Machine-learning estimates (not simulated directly):

ML-r2SCAN+rVV10 run on ZrS2 monolayer on a NbS2 electrode finished: unrelaxed work of separation W_sep = 0.3 J/m2